Machine-learning estimates, not calculations

compound & space group & system & functional & migration barrier [eV] \\
\hline
monoclinic zirconia & P2$_1$/c, monoclinic & vanadium interstitial migration, q=+2 & estimated DFT (r2SCAN) & 2.68 \\
bixbyite yttrium oxide & Ia$\bar{3}$, cubic & Nb interstitial migration, q=+3 & estimated DFT (r2SCAN) & 2.04 \\
θ-alumina & C2/m, monoclinic & $\mathrm{V_{Al}}$-mediated $\mathrm{Li_{Al}}$ diffusion, q=-5 & estimated DFT (r2SCAN) & 2.22 \\
SiC & P63mc & Co migration by the interstitial mechanism, 4H, charge +1 & estimated DFT (r2SCAN) & 2.23 \\
rhombohedral yttrium oxyfluoride & R$\bar{3}$m, rhombohedral & Ti interstitial migration, q=+4 & estimated DFT (r2SCAN) & 1.94 \\
ZnO & P63mc & B migration by the interstitial mechanism, wurtzite, charge -1 & ML-hybrid DFT (HSE06) & 1.44 \\
bixbyite scandium oxide & Ia$\bar{3}$, cubic & Pd interstitial migration, q=+2 & estimated DFT (r2SCAN) & 1.89 \\
cuprite cuprous oxide & Pn$\bar{3}$m, cubic & Ca interstitial migration, q=+2 & surrogate DFT (r2SCAN) & 0.33 \\
Ga2O3 & C2/m & Pd migration by the interstitial mechanism, β-phase, charge 0 & ML-predicted DFT (r2SCAN) & 0.33 \\
zircon-type ZrSiO$_4$ & I4$_1$/amd, tetragonal & Sr interstitial migration, q=+2 & ML-predicted DFT (r2SCAN) & 0.38 \\
rutile titanium dioxide & P4$_2$/mnm, tetragonal & $\mathrm{V_{O}}$-mediated $\mathrm{F_{O}}$ diffusion, q=+3 & estimated hybrid DFT (HSE06) & 1.07 \\
diamond-cubic carbon & Fd$\bar{3}$m, cubic & Ga interstitial migration, q=0 & estimated DFT (r2SCAN) & 3.11 \\
rock-salt tantalum carbide & Fm$\bar{3}$m, cubic & $\mathrm{V_{Ta}}$-mediated $\mathrm{Sr_{Ta}}$ diffusion & ML-DFT (r2SCAN) & 5.07 \\
zinc-blende aluminum arsenide & F$\bar{4}$3m, cubic & $\mathrm{V_{Al}}$-mediated $\mathrm{La_{Al}}$ diffusion, q=-3 & surrogate DFT (r2SCAN) & 2.34 \\
polar orthorhombic hafnium oxide & Pca2$_1$, orthorhombic & N interstitial migration, q=-1 & estimated DFT (r2SCAN) & 1.04 \\
ordered zinc-blende Si$_{0.5}$Ge$_{0.5}$ & F$\bar{4}$3m, cubic & Co interstitial migration, q=0 & surrogate DFT (r2SCAN) & 0.4 \\